Predictions of a model fitted to DFT.

[ML-r²SCAN] crystalline RuTi on amorphous Al2O3 (remark: a learned potential made the glass; this method failed a lab check): effective work function of the metal on the dielectric = 4.1 eV
[ML-r²SCAN] crystalline Mo3TaN4 on amorphous HfSiO4 with 2 O/nm² between them (remark: a learned potential made the glass; this method failed a lab check): effective work function of the metal on the dielectric = 4.6 eV